Machine-learning estimates, not calculations

ML-r2SCAN+rVV10 predicts that Cmcm SnSe(010) grown on Fm-3m SrS(100) has a work of interfacial separation of 0.59 J m⁻².
ML-r2SCAN+rVV10 gives Pnma Ni3B(011) grown on Pm-3m ErMg(100) a work of interfacial separation of 4.03 J m⁻².
ML-r2SCAN+rVV10 predicts that Pnma PtSi(100) grown on C2/c SrSiO3(100) (remark: this method failed a lab check: work of separation) has a work of interfacial separation of 1.26 J m⁻².
ML-r2SCAN+rVV10 gives Fm-3m TbTe(100) grown on R-3m CuRhO2(01-12) (remark: this method failed a lab check: work of separation) a work of interfacial separation of 2.1 J m⁻².
ML-r2SCAN+rVV10 predicts that P-43m Cu3VS4(100) grown on Immm Rb2PtS2(001) has a work of interfacial separation of 1.07 J m⁻².
ML-r2SCAN+rVV10 predicts that F-43m CuBr(110) grown on Pnma SrHfO3(001) has a work of interfacial separation of 1.08 J m⁻².
ML-r2SCAN+rVV10 predicts that F-43m ZnS(100) grown on R-3 YI3(0001) has a work of interfacial separation of 0.25 J m⁻².
ML-r2SCAN+rVV10 predicts that Fm-3m Ag(111) grown on Pm-3m SrTl(110) has a work of interfacial separation of 1.64 J m⁻².
ML-r2SCAN+rVV10 gives Im-3m Cs(110) grown on Cmcm AgCuS(100) (remark: this method failed a lab check: work of separation) a work of interfacial separation of 1.15 J m⁻².
ML-r2SCAN+rVV10 gives R-3m Ba3Nb2O8(01-12) grown on Pnma LaLuO3(001) a work of interfacial separation of 1.4 J m⁻².
ML-r2SCAN+rVV10 gives P63/mmc Cr2AlC(0001) grown on P63/mmc AlTi4N3(0001) a work of interfacial separation of 5.6 J m⁻².
ML-r2SCAN+rVV10 gives P-3m1 Ti2O(01-11) grown on P63/mmc MoSe2(0001) (remark: this method failed a lab check: work of separation) a work of interfacial separation of 1.19 J m⁻².
ML-r2SCAN+rVV10 predicts that Fd-3m Bi2Ir2O7(110) on Fm-3m HfO2(110) (remark: this method failed a lab check: work of separation) has a work of interfacial separation of 3.38 J m⁻².
ML-r2SCAN+rVV10 gives Y(0001) on Pd2Si(11−21) (Fe2P structure) (remark: this method has passed no lab check, and failed one on pairs that react) a work of separation (WoS) of 3.29 J m⁻².
ML-r2SCAN+rVV10 predicts that Fm-3m Ir(111) on Fm-3m PaAs(100) has a work of interfacial separation of 4.2 J m⁻².
ML-r2SCAN+rVV10 gives Ibam Ti6Ge5(010) on R-3c LaAlO3(11-20) (remark: this method failed a lab check: work of separation) a work of interfacial separation of 2.38 J m⁻².
ML-r2SCAN+rVV10 gives the Be(0001)–Ta-terminated aluminium diboride-structured TaB2(0001) interface (remark: this method has passed no lab check, and failed one on pairs that react) a work of separation (WoS) of 4.52 J m⁻².
ML-r2SCAN+rVV10 gives I4/mmm SrGa4(103) grown on I41/a SrWO4(101) (remark: this method failed a lab check: work of separation) a work of interfacial separation of 0.63 J m⁻².
ML-r2SCAN+rVV10 predicts that Im-3m Li(110) grown on I41/amd Zr9S2(101) has a work of interfacial separation of 1.72 J m⁻².
ML-r2SCAN+rVV10 predicts that the Cd(0001)–fluorite-structured NiSi2(110) interface (remark: this method has passed no lab check, and failed one on pairs that react) has a work of separation (WoS) of 1.26 J m⁻².
ML-r2SCAN+rVV10 gives Pm-3m KMgH3(110) on P-3m1 Ba3MgNb2O9(11-20) a work of interfacial separation of 1.46 J m⁻².
ML-r2SCAN+rVV10 predicts that P-3m1 PtTe2(0001) on Pm-3m SrMnO3(111) (remark: this method failed a lab check: work of separation) has a work of interfacial separation of 0.71 J m⁻².
ML-r2SCAN+rVV10 predicts that Fm-3m SnTe(100) on P41212 SiO2(001) has a work of interfacial separation of 1.02 J m⁻².
ML-r2SCAN+rVV10 predicts that I4/mmm HfH2(101) grown on Pca21 Bi2MoO6(110) (remark: this method failed a lab check: work of separation) has a work of interfacial separation of 1.59 J m⁻².
ML-r2SCAN+rVV10 predicts that P42/mnm RuO2(100) grown on Fddd Sc2S3(001) (remark: this method failed a lab check: work of separation) has a work of interfacial separation of 0.97 J m⁻².
ML-r2SCAN+rVV10 gives P4132 Nb3Al2C(100) on Fm-3m CaTe(100) (remark: this method failed a lab check: work of separation) a work of interfacial separation of 1.12 J m⁻².
ML-r2SCAN+rVV10 gives F-43m CdSe(111)A grown on Fm-3m SrCl2(111) a work of interfacial separation of 0.26 J m⁻².
ML-r2SCAN+rVV10 predicts that the Li(110)–tugarinovite-structured MoO2(100) interface (remark: this method has passed no lab check, and failed one on pairs that react) has a work of separation (WoS) of 2.39 J m⁻².
ML-r2SCAN+rVV10 gives the CuAu(101)–rock salt-structured VC(001) interface (remark: this method has passed no lab check, and failed one on pairs that react) a work of separation (WoS) of 1.95 J m⁻².
ML-r2SCAN+rVV10 gives I4/mcm TiSb2(110) grown on Cmc21 Al4CO4(010) (remark: this method failed a lab check: work of separation) a work of interfacial separation of 0.93 J m⁻².
ML-r2SCAN+rVV10 gives P4/nmm CuMnAs(001) grown on P63/mcm Ti5Si3(10-10) a work of interfacial separation of 3.73 J m⁻².
ML-r2SCAN+rVV10 gives Im-3m Na(110) grown on I-42d MgSiAs2(101) (remark: this method failed a lab check: work of separation) a work of interfacial separation of 1.13 J m⁻².